Learned estimates of DFT results for materials that may not exist:

orthorhombic Ni<sub>5</sub>Ru<sub>2</sub>Zr in Fmmm
functional: ML-r2SCAN
colour CIELAB (L*): 84

monoclinic Sb<sub>18</sub>Pd<sub>5</sub>Au<sub>10</sub> in P2/c
functional: ML-r2SCAN+rVV10
colour CIELAB (L*): 85